Predictions of a model fitted to DFT for real and hypothetical materials (not first-principles results)

KAlGaAs3 in I-42d
functional: ML-r2SCAN+rVV10
orientation-averaged linear expansion coefficient α(300 K): 13.2 ppm/K

Sr8CaCd3S12 in R32
functional: ML-r2SCAN+rVV10
orientation-averaged linear expansion coefficient α(300 K): 12.7 ppm/K

PdBi2 in Pa-3
functional: ML-r2SCAN, quasi-harmonic to first order
average linear CTE at 300 K (r2SCAN): 12.5 ppm/K

Ca9Mn3Al4O2 in P-3m1
functional: ML-r2SCAN
orientation-averaged linear expansion coefficient α(300 K): 15.8 ppm/K

V2Ga5Bi3O17 in P4/nnc
functional: ML-r2SCAN, quasi-harmonic to first order
average linear CTE at 300 K (r2SCAN): 6.8 ppm/K

Gd3SmO6 in R-3
functional: ML-r2SCAN
orientation-averaged linear expansion coefficient α(300 K): 6.5 ppm/K

MgTi2C3 in P-3m1
functional: ML-r2SCAN, quasi-harmonic to first order
average linear CTE at 300 K (r2SCAN): 8.3 ppm/K

MnPdPt in P4/mmm
functional: ML-r2SCAN
orientation-averaged linear expansion coefficient α(300 K): 11.3 ppm/K

Al2AsP in R3m
functional: ML-r2SCAN
orientation-averaged linear expansion coefficient α(300 K): 3.9 ppm/K

Ni3OSi4 in P21/m
functional: ML-r2SCAN
orientation-averaged linear expansion coefficient α(300 K): 9.0 ppm/K

AlSbO3 in Pca21
functional: ML-r2SCAN, quasi-harmonic to first order
average linear CTE at 300 K (r2SCAN): 5.5 ppm/K

SrSb2O4 in Pnma
functional: ML-r2SCAN
orientation-averaged linear expansion coefficient α(300 K): 14.9 ppm/K